These calculated values have been blurred a little, so none is exact.

Applied to a V_O-V_O pair in β-Ga2O3 (C2/m), approximate HSE06 gives the metastable ε(2+/+) − E_v as about 3.91 eV.
The predicted metastable acceptor ionization energy (0/-) for the Ge_Al defect in alpha-Al2O3, using approximate HSE06, is about 5.01 eV.
The value we adopt for the approximate HSE06 metastable acceptor ionization energy (0/-) of the H_i defect in monoclinic HfO2 (P21/c) is 2.53 eV.
Our approximate r2SCAN estimate of the metastable ε(+/0) − E_v for a N_O-Si_In pair in bixbyite In2O3 is 1.51 eV.
If approximate r2SCAN is used for a F_O-V_Zr pair in zircon-type ZrSiO4, the resulting metastable acceptor ionization energy (0/-) is about 0.5 eV.
Density functional theory with approximate r2SCAN puts the metastable ε(2-/3-) − E_v for a C_Al-F_O pair in alpha-Al2O3 (remark: C_Al–F_O(-3) has rearranged away from the named sites; C_Al–F_O can rearrange into a lower defect) at 4.18 eV.
We consider a P_Si-H_i pair in N2 O1 Si2 (Cmc21) (remark: P_Si–H_i(+2) is lower with its parts further apart), for which the approximate HSE06 metastable ε(2+/+) − E_v is about 3.6 eV.
The approximate PBE0 number for the metastable acceptor ionization energy (0/-) of a C_O-Si_Hf pair in Hf1 O2 (Pca21) is about 3.97 eV.
Approximate HSE06 predicts the metastable ε(3+/2+) − E_v for a Cl_O-F_O pair in monoclinic ZrO2 (P21/c) to be about 0.13 eV.
Modelling a vacancy of O next to interstitial H in HfZrO4 (Pc, an ordered alloy) (remark: the atom fills the vacancy) with approximate r2SCAN, one finds that the metastable ε(2+/+) − E_v is 0.40 eV.
The approximate r2SCAN functional places the metastable ε(+/0) − E_v for a C_N-In_Ga pair in Ga1 N1 at about 0.37 eV.
Here the metastable acceptor ionization energy (0/-) for Si on Al's site next to Si on Al's site in alpha-Al2O3 (R-3c) is given by approximate r2SCAN as about 5.73 eV.
